Machine-learning estimates, not calculations

Crystal  Functional  Remark  Work of separation [J/m²]
film of cubic Li(100) on tetragonal Sr3Ti2O7(001)  ML-r²SCAN+rVV10  this method failed a lab check: work of separation  1.04
F-43m AlSb(100) on F-43m HfPdSn(100)  ML-r²SCAN+rVV10  -  2.55
P63/mmc Ti3AlC2(0001) on P-3m1 ZrS2(0001)  ML-r²SCAN+rVV10  this method failed a lab check: work of separation  2.65
film of cubic Cu2O(110) on rhombohedral B6As(10-11)  ML-r²SCAN+rVV10  -  1.8
film of tetragonal Pa(101) on hexagonal Mo2GaC(10-12)  ML-r²SCAN+rVV10  -  4.43
film of cubic LiI(100) on orthorhombic BaZnOS(010)  ML-r²SCAN+rVV10  -  0.38
Au(111) on TaB(111) (CrB structure)  ML-r²SCAN+rVV10  this method has passed no lab check, and failed one on pairs that react  2.87
film of cubic Mo3Si(100) on cubic TaN(100)  ML-r²SCAN+rVV10  -  3.31
film of tetragonal W2B(211) on orthorhombic NiB(010)  ML-r²SCAN+rVV10  -  4.31
Pbcm TlF(100) on F-43m BN(110)  ML-r²SCAN+rVV10  -  0.39
Pm-3n Nb3Ge(111) on R-3m Bi2Te3(0001)  ML-r²SCAN+rVV10  this method failed a lab check: work of separation  2.15
I4/mmm Y2BiO2(001) on P21/c Co2Al9(001)  ML-r²SCAN+rVV10  -  2.27
film of orthorhombic PbZrO3(001) on tetragonal AcOCl(001)  ML-r²SCAN+rVV10  -  0.81
Pt(001)/shcherbinaite-structured V2O5(001) interface  ML-r²SCAN+rVV10  this method failed a lab check: a work of adhesion's change between two substrates  0.81
film of hexagonal VB2(10-11) on cubic YSe(100)  ML-r²SCAN+rVV10  -  1.96
film of cubic TiN(100) on hexagonal CaAgP(10-10)  ML-r²SCAN+rVV10  this method failed a lab check: work of separation  1.14